Estimates for ideal, clean interfaces

With ML-estimated r²SCAN+rVV10, we obtain for Pbam Ru5Si3(110) on I4mm BaSrTi2O6(100) [perovskite (110)] (remark: this method failed a lab check: work of separation) a work of separation of 1.73 J m-2.
Calculations on P63mc InN(10-10) on C2/c CaGa4O7(20-1) with ML-estimated r²SCAN+rVV10 yield a work of separation of 1.6 J m-2.
With ML-estimated r²SCAN+rVV10, we obtain for Fe(110) [Im-3m] on top of Ba2ZnBi2(010) [Ibam] (remark: this method failed a lab check: work of separation) a work of separation of 1.51 J m-2.
With ML-estimated r²SCAN+rVV10, we obtain for P4/mmm MnAl(001) on P63/mcm Sc5Si3(10-10) a work of separation of 3.19 J m-2.
Calculations on Co(110) [Fm-3m] on top of Ge4As2Te7(0001) [R-3m] with ML-estimated r²SCAN+rVV10 (remark: this method failed a lab check: work of separation) yield a work of separation of 1.76 J m-2.
With ML-estimated r²SCAN+rVV10, we obtain for GaN(110) [F-43m] on top of Cu2SiSe3(010) [Cc] a work of separation of 1.17 J m-2.
Calculations on Pm-3m NbIr3(110) on Cmcm YGe3(010) with ML-estimated r²SCAN+rVV10 yield a work of separation of 4.86 J m-2.
Calculations on the C-terminated Ti3AlC(001)–Rh(001) interface with ML-estimated r²SCAN+rVV10 (remark: this method has passed no lab check, and failed one on pairs that react) yield a work of separation of 4.86 J m-2.
With ML-estimated r²SCAN+rVV10, we obtain for MgO(100) [Fm-3m] on top of Ba3P4(010) [Fdd2] a work of separation of 0.43 J m-2.
Calculations on the B-terminated MgB2(10−14)–Au(001) interface with ML-estimated r²SCAN+rVV10 (remark: this method has passed no lab check, and failed one on pairs that react) yield a work of separation of 2.45 J m-2.
Calculations on CaMgC2O6(10-11) [R-3] on top of BaF2(110) [Fm-3m] with ML-estimated r²SCAN+rVV10 yield a work of separation of 0.64 J m-2.
With ML-estimated r²SCAN+rVV10, we obtain for Pmmn TaNi3(100) on I4/mmm In(101) a work of separation of 2.55 J m-2.
Calculations on PtIn2(111) [Fm-3m] on top of Hf5Ge3(0001) [P6_3/mcm] with ML-estimated r²SCAN+rVV10 yield a work of separation of 3.2 J m-2.
Calculations on PtIn2(110) [Fm-3m] on top of ErSb(100) [Fm-3m] with ML-estimated r²SCAN+rVV10 yield a work of separation of 1.26 J m-2.
Calculations on TbZn(111) [Pm-3m] on top of AuSn(10-10) [P6_3/mmc] with ML-estimated r²SCAN+rVV10 yield a work of separation of 2.57 J m-2.
Calculations on BaNbO3(100) [Pm-3m] on top of K2SiF6(110) [Fm-3m] with ML-estimated r²SCAN+rVV10 (remark: this method failed a lab check: work of separation) yield a work of separation of 0.58 J m-2.